Estimated by a model fitted to DFT

ML-estimated r²SCAN+rVV10 run on cubic TmAu(111)/hexagonal La(0001) interface finished: ideal work of separation (W_sep) = 2.23 J/m2
ML-estimated r²SCAN+rVV10 run on orthorhombic Ru5Si3(010)/orthorhombic MoGe2(001) interface finished: ideal work of separation (W_sep) = 3.91 J/m2
ML-estimated r²SCAN+rVV10 run on cubic GaN(110)/hexagonal MoSe2(0001) interface finished: ideal work of separation (W_sep) = 0.38 J/m2
ML-estimated r²SCAN+rVV10 run on Cmcm YGe(001) on P63/mmc Os(0001) finished: ideal work of separation (W_sep) = 3.06 J/m2
ML-estimated r²SCAN+rVV10 run on Fm-3m YSe(100) on P63/mmc Mo2GaC(0001) finished: ideal work of separation (W_sep) = 2.23 J/m2
ML-estimated r²SCAN+rVV10 run on I4/mcm TlInSe2(211) on Fm-3m PbS(100) finished: ideal work of separation (W_sep) = 0.41 J/m2
ML-estimated r²SCAN+rVV10 run on tetragonal AgGaS2(110)/orthorhombic Ag2O3(010) interface finished: ideal work of separation (W_sep) = 2.13 J/m2
ML-estimated r²SCAN+rVV10 run on inverse perovskite Ti3AlN(100)/orthorhombic Al4CO4(010) interface (remark: this method failed a lab check: work of separation) finished: ideal work of separation (W_sep) = 1.13 J/m2
ML-estimated r²SCAN+rVV10 run on tetragonal Ta5Ge3(110)/D8m W5Si3(110) interface finished: ideal work of separation (W_sep) = 5.28 J/m2
ML-estimated r²SCAN+rVV10 run on tetragonal MoSi2(001)/hexagonal La(0001) interface finished: ideal work of separation (W_sep) = 3.37 J/m2
ML-estimated r²SCAN+rVV10 run on TiN(001) on Li2O(111) (antifluorite structure) (remark: this method failed a lab check: a work of adhesion's change between two substrates) finished: separation work = 0.86 J/m2
ML-estimated r²SCAN+rVV10 run on Ag(001)/HfGeO4(112) (scheelite structure) (remark: this method failed a lab check: a work of adhesion's change between two substrates) finished: separation work = 1.19 J/m2